Q: What does ML-DFT-r2SCAN give for Sc6Te5S (space group C2/m)?
A: The single-crystal elastic constant C44 is 49.3 GPa.

Q: What does ML-r²SCAN+U give for CeSeBr (space group P4/nmm, #129)?
A: The single-crystal elastic constant C44 is 20.7 GPa.

Q: What does ML-DFT-r2SCAN give for Nb6NiRh (space group Pm-3)?
A: The plasmonic FOM (−Re ε/Im ε) at 633 nm is 0.24.

Task: estimate the ML-DFT-r2SCAN result for YbY15Zr5V2 (space group Fd-3m, #227).
Answer: total DOS at the Fermi energy 1.03 per eV per atom

Q: What does ML-HSE06+SOC give for the Si0.5Ge0.5/Si0.25Ge0.75 heterojunction, coherently strained to (110)-oriented AlAs0.5P0.5?
A: The predicted E_g(Si0.25Ge0.75) is 0.80 eV.

Q: What does ML-r²SCAN+rVV10 give for Ag2ZnSnTe2Se2 (space group Fmm2, #42)?
A: The vib. free energy (50 K) is 19.2 meV/atom.

Q: What does ML-r²SCAN+U give for LuCr2VO6 (space group Cmcm)?
A: The Young's modulus is 242 GPa.

Task: estimate the ML-r²SCAN+rVV10 result for NbOBr3 (space group P21/m).
Answer: volume 26.9 Å^3/atom